ML estimates for materials that may not exist

Compound	Symmetry	Functional	Remark	Maximum zone-center phonon frequency (no LO-TO splitting) [1/cm]
AcSmCuO₄	I4/mmm	ML-r2SCAN+U	without LO-TO splitting	587
As₂TeS₂	P2₁	ML-r2SCAN+rVV10	without LO-TO splitting	355
K₂BaDy₂Tl₂Mo₄O₂₀	Pm	ML-r2SCAN meta-GGA	without LO-TO splitting	927
TlTiTaO₅	Pnma	ML-r2SCANh	without LO-TO splitting	984
Sc₂WS₆	C2/m	ML-r2SCAN+rVV10	without LO-TO splitting	385
Na3Ge3TaSi2O14	P1	ML-r2SCAN meta-GGA	without LO-TO splitting	1056
La₂Ho₃Al₃O₁₂	Ia3̄d	ML-r2SCAN meta-GGA	without LO-TO splitting	806
Ba₃Be₂O₅	P2₁/c	ML-r2SCAN meta-GGA	without LO-TO splitting	973
MnPd₃Cu₄	Im3̄m	ML-r2SCAN meta-GGA	without LO-TO splitting	239
Sr3LaIrO6	C2/c	ML-r2SCAN meta-GGA	without LO-TO splitting	574
Ba₂Hf₅NbO₁₄	P321	ML-r2SCANh	without LO-TO splitting	777
Li₆Bi₂PdS₄O₁₆	Cm	ML-r2SCAN meta-GGA	without LO-TO splitting	1113
Sr₈Zr₃TiSi₄O₂₄	Cmc2₁	ML-PBE0	without LO-TO splitting	1035
Dy₂CuB₈O₁₆	P2₁/c	ML-r2SCAN meta-GGA	without LO-TO splitting	1493
GeSiH2As4O13	P21	ML-HSE06 hybrid DFT	without LO-TO splitting	3199
Sr₆Ca₂MgTe₉	P3̄m1	ML-r2SCAN meta-GGA	without LO-TO splitting	211